Machine-learning estimates, not calculations

Crystal  Symmetry  Case  Functional  Remark  Result
diamond (C)  -  vanadium interstitial adjacent to a Si substitutional  estimated DFT-HSE06  -  binding energy (positive if bound) for Si$_{C}^{×}$ + vanadium$_{i}^{•}$ -> (Si$_{C}$-vanadium$_{i}$)$^{•}$ 0.47 eV
Al2O3  R-3c  Si interstitial in the +2 charge state, corundum  ML-estimated r2SCAN  -  energy barrier for diffusion (excluding formation) 2.61 eV
monoclinic ZrO2  -  Mg_Zr substitutional defect as a nearest neighbour of an interstitial O atom  ML-predicted HSE06  shallow levels aren't counted  E_C − ε(0/-2) 3.46 eV
2H-WSe2  P63/mmc  nearest-neighbour configuration of Ca at a site normally held by W and one Cr atom in an interstitial position  ML-estimated HSE06  shallow levels aren't counted  transition level above valence band (+1/0) 0.08 eV
anatase TiO2  I41/amd  one Na atom in an interstitial position in the first coordination shell of a single Cu atom replacing Ti  ML-HSE06  shallow levels aren't counted  -1/-2 ionization level above the VBM 1.79 eV
polar orthorhombic HfO2  -  W on interstitial sites in the +3 charge state  estimated HSE06  -  migration barrier 3.19 eV
Y3Al5O12  Ia-3d  interstitial Co atoms [+2], garnet  estimated r2SCAN  -  kinetic barrier to long-range diffusion 0.68 eV
wurtzite GaN  -  N_Ga-Cu_i complex  estimated HSE06  -  binding energy evaluated at the valence band's top -0.6 eV
wurtzite AlN  -  interstitial Pd in charge state +2  ML-estimated HSE06  -  rate-limiting migration barrier 1.55 eV
hexagonal La2O3  -  interstitial H beside B in place of one La atom  surrogate HSE06  -  binding energy (positive if they attract) (B_La(+1) + H_i(+1) → B_La–H_i(+2)) 0.76 eV
α-quartz SiO2  -  one S atom in place of a host O atom as a nearest neighbour of the C_i defect  surrogate HSE06  -  pair binding energy (S_O(0) + C_i(0) → S_O–C_i(0)) 1.07 eV
Ni  -  Ni-site Br with an adjacent Ni vacancy, fcc  ML-predicted r2SCAN  -  rate-limiting migration barrier 1.2 eV